Machine-learning estimates, not calculations

Pm3̄m KZnF₃(110) on Pnnm FeSe₂(101); ML-r2SCAN+rVV10; work of separation: 0.7 J/m²